# Properties predicted by machine learning for possibly hypothetical materials (not simulated directly)

Formula	Symmetry	Method	Interband ε2 (1.25 eV)
Dy4ZnGa12	Im-3m	ML-r²SCAN	48
AuZn2MgCa13Ba2	P-4m2	ML-r²SCAN	19
Zn2ZrSi2	P4/nmm	ML-r²SCAN	36
Pd7Ir3GaZr	C2/m	ML-r²SCAN	45
Ir3Cu9Mg2La7	C222	ML-r²SCAN	31
RhTa2Si	Amm2	ML-r²SCAN	33
Zn2Ag8Ca	C2/m	ML-r²SCAN	29
Ir4CuTe8	F-43m	ML-r²SCAN	12
Cd2PtCa8	C2/m	ML-r²SCAN	18
Cu7Pd12Ba2	P-6	ML-r²SCAN	29
Sb2MnZn	P4/mmm	ML-r²SCAN	34
Rh3IrAg4	I4/mmm	ML-r²SCAN	42
Au4LiTi	C2/m	ML-r²SCAN	23
Sn2GaZr6	P-62m	ML-r²SCAN	29
Mg6ZnSn2	Immm	ML-r²SCAN	14
Y5Rh4Ga	P4/mmm	ML-r²SCAN	24